All values below are estimates from a machine-learned model of what the named method would give, not calculations or measurements. Some random noise has been added.

Entry for V(110) on PbF2(111) (fluorite structure) with 1/4 ML of Al trapped beneath the film (remark: not checked against measurements): ML-predicted r2SCAN work of adhesion (energy per area to part the interface into relaxed surfaces, leaving the impurity where the energy is lower) = 1.2 J/m².
We consider the Cu(111)/β-gallia-type Ga2O3(010) interface with 1.0e15 B atoms per square centimetre (remark: not checked against measurements), for which the ML-predicted r2SCAN relaxed separation work is 1.8 J/m².
Next is the interface between W(110) and orthorhombic perovskite-type CaZrO3(001) containing 0.58 ML of S (remark: this method failed a lab check: a work of adhesion's change between two substrates), where ML-predicted r2SCAN+rVV10 puts the work of separation at 0.55 J/m2.
For a system consisting of the Be(0001)/Mo-ended MoB2(0001) (rhombohedral MoB2 structure) interface with F at 0.14 monolayer coverage (remark: not checked against measurements), the ML-predicted r2SCAN separation energy per unit area (after relaxation, impurity kept on the side that minimizes the energy) is about 2.3 J/m2.
ML-predicted r2SCAN+rVV10 puts the work of separation for Pt(001) on zircon-type ZrSiO4(100) with C at a dose of 3.2e14 cm^-2 where the two meet (remark: this method failed a lab check: a work of adhesion's change between two substrates) at 1.1 J/m2.
If ML-predicted r2SCAN+rVV10 is used for Rh(111) on monazite-type LaPO4(010) with 5.8 Cl atoms per square nanometre where the two meet (remark: this method failed a lab check: a work of adhesion's change between two substrates), the resulting work of separation (relaxed, with the impurity staying on whichever surface gives the lower energy) is 0.4 J/m².
Density functional theory with ML-predicted r2SCAN+rVV10 puts the impurity-modified work of separation for the Nb(110)/MoO2(010) (tugarinovite structure) stack with an amount of F equivalent to 0.50 ML between the layers (remark: this method has passed no lab check, and failed one on pairs that react) at 1.9 J/m².
The ML-predicted r2SCAN prediction for the relaxed separation work (lower of the values for leaving the impurity on the film or on the substrate) of a film of Cr(110) on CaF2(111) (fluorite structure) with Si impurities at 5.9e14 cm⁻² at the interface (remark: not checked against measurements) is 0.18 J/m2.
For a system consisting of Pt(001) in contact with α-cristobalite-type SiO2(101) across an interface containing an amount of C equivalent to 0.83 ML (remark: not checked against measurements), the ML-predicted r2SCAN relaxed adhesion energy (work per area to split the interface, minimized over which surface keeps the impurity) is about 0.0 J/m2.
ML-predicted r2SCAN predicts the work of separation (relaxed, with the impurity staying on whichever surface gives the lower energy) for In(101) in contact with V-ended VB2(0001) (aluminium diboride structure) across an interface containing 8.6 atoms/nm² of H (remark: not checked against measurements) to be 1.3 J/m2.
Going by ML-predicted r2SCAN+rVV10, the relaxed separation work for polar orthorhombic hafnia-type HfO2(100) coated with TiN(001), with an amount of O equivalent to 2/3 ML at the boundary (remark: this method failed a lab check: a work of adhesion's change between two substrates) should be about 0.4 J/m².
For a system consisting of an interface holding an amount of F equivalent to 0.78 ML between Fe(110) and Zr-ended aluminium diboride-type ZrB2(0001) (remark: this method has passed no lab check, and failed one on pairs that react), the ML-predicted r2SCAN+rVV10 work of separation is 0.6 J/m2.
